Surrogate-model predictions

When L12 NbRh3(110) on a cubic TmAu(110) substrate is calculated with estimated r2SCAN+rVV10, the work of separation is 3.81 J/m².
We ran estimated r2SCAN+rVV10 on Pnma Sb2Se3(100) on Fm-3m Na2Se(110) and found that its work of separation is 0.3 J/m².
When cubic BP(100) on a cubic LiBr(100) substrate is calculated with estimated r2SCAN+rVV10, the work of separation is 0.41 J/m².
We ran estimated r2SCAN+rVV10 on hexagonal C(0001) on a trigonal CaO2H2(0001) substrate (remark: this method failed a lab check: work of separation) and found that its work of separation is 0.3 J/m².
When Sb(0001) on a MnP-structured IrSi(011) substrate is calculated with estimated r2SCAN+rVV10 (remark: this method has passed no lab check, and failed one on pairs that react), the work of separation is 0.97 J/m².
We ran estimated r2SCAN+rVV10 on P42/nmc HfO2(100) on I41/amd SrCu2O2(100) and found that its work of separation is 1.26 J/m².
We ran estimated r2SCAN+rVV10 on Fm-3m Ir(111) on P63/mmc Os(10-11) and found that its work of separation is 6.55 J/m².
We ran estimated r2SCAN+rVV10 on Fm-3m Cu(110) on C2/c SrSiO3(10-1) (remark: this method failed a lab check: work of separation) and found that its work of separation is 0.73 J/m².